A fitted model's guesses for materials that may not exist

| crystal | space group | system | functional | remark | defect formation energy ΔH$_{D}$,q (q = -1, E$_{F}$ = E$_{V}$) [eV] |
|---|---|---|---|---|---|
| Cu2CdSiTe2S2 | Fmm2 | P on Si's site, in the growth that favours it most | ML-r2SCAN with HSE06 band edges | further charges may be stable | 2.75 |
| ordered Zr$_{0.5}$Hf$_{0.5}$O$_{2}$ | P2/c, No. 13 | Hf$_{Zr}$, in the growth that favours it most | ML-r2SCAN with HSE06 band edges | further charges may be stable | 5.61 |